Estimates, from a fitted model

# ML-estimated volume modulus [GPa]; ML-estimated formation enthalpy [eV/atom]; ML-estimated elastic modulus E [GPa]
BeCr2Pt4F16 is 37.9, -2.00, 51
Rh0.8Ni0.2 is 247, 0.02, 327
CeNi3B is 142, -0.48, 157
Zr0.98Pb0.02Te2O8 is 125, -1.77, 194
CuMoO2 is 159, -1.45, 141
ErOs2As2 is 148, -0.51, 171
TbGe3Pd is 99, -0.68, 114
Al0.8455Ni0.0445B2 is 173, -0.13, 277
BaZr2S5 is 60, -2.04, 80
Se0.6S0.4 is 11.6, 0.01, 19.5
NaEuFe4As4 is 56, -0.49, 85
SrMn is 23.6, 0.07, 29.8
RbClCu5V2O10 is 63, -1.54, 74
La3ZrAlO is 70, -1.23, 93
CeB12Os4 is 273, -0.41, 410
SmYTaCoO7 is 173, -3.13, 216